Machine-learning estimates, not calculations

formula  functional  remark  separation work [J/m2]
P213 PdGa(100) on P42/mnm MoO2(100)  estimated r2SCAN+rVV10  -  1
Ag₃Sn(001) deposited on Bi₂Ti₄O₁₁(100)  estimated r2SCAN+rVV10  this method failed a lab check: work of separation  0.3
Mo₃Al₂C(110) deposited on ZnSiAs₂(110)  estimated r2SCAN+rVV10  this method failed a lab check: work of separation  2.2
NiGe(001) deposited on TiSi(210)  estimated r2SCAN+rVV10  -  2.3
FePt(001) deposited on CaMg₂N₂(0001)  estimated r2SCAN+rVV10  this method failed a lab check: work of separation  1.3
Cs(110) deposited on Ta₂Se₃(101̄)  estimated r2SCAN+rVV10  -  0.8
I-4 ZnAl2Se4(001) on P-3m1 Pr2O2Se(01-11)  estimated r2SCAN+rVV10  -  1
MgF₂(110) deposited on KBr(110)  estimated r2SCAN+rVV10  -  0.7
IrSi(010) deposited on Ag₂F(011̄1)  estimated r2SCAN+rVV10  -  2
TbN(100) deposited on ferroelectric orthorhombic ZrO₂(100)  estimated r2SCAN+rVV10  -  2
LiTl(111) deposited on TiAl₃(112)  estimated r2SCAN+rVV10  -  1.5
Ag₂BaSnSe₄(010) deposited on RbLuSe₂(0001)  estimated r2SCAN+rVV10  -  0.3
RhTe(101̄0) deposited on Fe₃Al₂Si₄(010)  estimated r2SCAN+rVV10  -  2.5
Zr(0001) deposited on VNi₃(112)  estimated r2SCAN+rVV10  -  4.6
AlB2-type YSi₂(101̄0) deposited on SrBi₂Ta₂O₉(100)  estimated r2SCAN+rVV10  this method failed a lab check: work of separation  2.1
cubic C(100) deposited on LiOH(001)  estimated r2SCAN+rVV10  -  0.5